Predictions of a model fitted to DFT for known or invented materials (not simulated directly):

Calculations on K4GeTe6As4S6 (space group P-1) with ML-r2SCAN+rVV10 yield an electron effective mass m* of 0.8 m_e.

With ML-DFT-r2SCAN, we obtain for a crystalline Ag3Mn gate electrode on HfO2 (remark: a learned potential made the glass; this method failed a lab check) a WF_eff of 4.2 eV.

Calculations on migration of the zirconium vacancy in CuCoZrS4 (space group Imma) (ion charge: 2, path: the easiest) with ML-HSE06 on a learned potential's paths yield a diffusion barrier of 1.3 eV.

With an ML model of the study of a defect (r2SCAN, against HSE06's band edges), we obtain for vanadium at the germanium position in SnGeO4 (space group Cmmm) (remark: further charges may be stable) a defect formation energy at mid-gap under the most favorable growth conditions of -0.2 eV.

Calculations on Ra2CdAs2 (space group Cmc2_1) with ML-r2SCAN+rVV10 (remark: without LO-TO splitting) yield a highest-frequency Γ mode without LO–TO splitting of 161 cm^-1.

With ML-r2SCAN+U and HSE06, we obtain for LaMnGaO5 (space group Pbam) a static dielectric constant ε0 of 15.

Calculations on β-Al0.5In0.5GaO3/β-Al0.75In0.25GaO3 on β-Al0.25Ga1.75O3(001) with an ML model of a dielectric-dependent hybrid + SOC (remark: this method failed a lab check) yield a conduction band step from β-Al0.5In0.5GaO3 to β-Al0.75In0.25GaO3 of 0.5 eV.

With ML-DFT-r2SCAN, we obtain for Ba3Mg2Te4Ir8 (space group I4/m) an incompressibility of 94 GPa.